Estimated by a model fitted to DFT

I-42d AgAlS2(101) on R-3 CaSnO3(01-12); ML-estimated r2SCAN+rVV10; ideal work of separation: 0.93 J/m^2
Pm-3m Cu3Au(100) on I4/mmm TiH2(112); ML-estimated r2SCAN+rVV10; ideal work of separation: 2.32 J/m^2